ordered Hg<sub>0.125</sub>Zn<sub>0.875</sub>Se (F-43m, no. 216), selenium-on-zinc antisite, in the growth that favours it most by ML-r²SCAN with HSE06 band edges (remark: further charges may be stable) -> E<sub>f</sub>(q = 0, E<sub>F</sub> = E<sub>VBM</sub>) 1.7 eV
SnCoBi<sub>2</sub>O<sub>6</sub> (Pc, no. 7) by ML-r²SCAN+U -> second-order elastic constant C<sub>11</sub> 197 GPa
Na<sub>2</sub>Cu<sub>7</sub>O<sub>14</sub>Se<sub>4</sub>Br<sub>4</sub> (P-1, no. 2) by ML-r²SCAN -> ΔE to next CB (same spin) 0.0 eV
Sn<sub>16</sub>H<sub>15</sub>FO<sub>4</sub> (P-1, no. 2) by ML-r²SCAN + SOC -> k-linear spin-splitting coefficient of the valence band 0.000 eV Å
Ta2Ni3Pd3 (P4mm) by ML-r²SCAN -> second-order elastic constant C<sub>66</sub> 134 GPa
SrVAsO6 (P312) by ML-r²SCAN -> density of states effective mass for electrons 1.4 m_e
C<sub>16</sub>H<sub>15</sub>FN<sub>2</sub>O<sub>2</sub>Te (P-1, no. 2) by ML-r²SCAN+rVV10 -> predicted direct band gap 2.1 eV
PtNpSi<sub>2</sub> (Cmcm, no. 63) by ML-r²SCAN -> N(E<sub>F</sub>) 0.40 per eV per atom